Formula  Space group  Method  RI
Cd2Sn2As3P  C2, #5  ML-DFT-HSE06  3.45
Ba3Sr2U5O20  P-3  ML-DFT-HSE06  2.01
LuLiO2  R-3m, #166  ML-DFT-r2SCAN  1.89
In4SiS8  R3m, #160  ML-DFT-r2SCAN  2.56
Be2S3  R-3c, #167  ML-DFT-r2SCAN  2.54
YIn(GaO3)2  R-3  ML-DFT-r2SCAN  1.97
KLiTe  P4/nmm, #129  ML-r2SCAN and r2SCAN+rVV10  2.04
Cs4Be2V2Te5S6  C2/m  ML-DFT-r2SCAN  2.36
Lu4TiCd3SiO13  P21/c, #14  ML-r2SCAN0, of the electrons alone, at long wavelengths  1.92
Au3MgScSe4  P-43m, #215  ML-DFT-HSE06  2.76
K3Tm(PO4)2  P21/m, #11  ML-r2SCAN, of the electrons alone, at long wavelengths  1.648
RbGaTe2  C2/c, #15  ML-r2SCAN, of the electrons alone, at long wavelengths  2.36